Values estimated by a neural network (not calculations).

crystal	functional	remark	result
Sb(01-12)/ML MoS2 junction	ML-r2SCAN+rVV10 with HSE06 band edges	this method failed a lab check	electron barrier 0.33 eV
amorphous Hf66Al34 oxynitride with 14% N	ML-r2SCAN with HSE06's shift	a learned potential made the glass; this method failed a lab check	predicted Tauc gap 4.38 eV